intermetallic TaVNi₃Pd (space group P6̄m2); ML-r2SCAN; compression modulus: 221 GPa
Sc2Al2PtAu (space group Fmm2); ML-r2SCAN; compression modulus: 120 GPa
La2GeO4Te (space group Pbcm); ML-r²SCAN+rVV10; compression modulus: 102 GPa
ordered Cs₁.₂K₀.₈In₂As₂O (space group P6₃/m); ML-r²SCAN+rVV10; compression modulus: 29.7 GPa